## 59.8ZrO2–37.1HfO2–3.1Al2O3 glass (mol%)
ML-r2SCAN+rVV10 results
remark: a learned potential made the glass
density: 6.86 g/cm³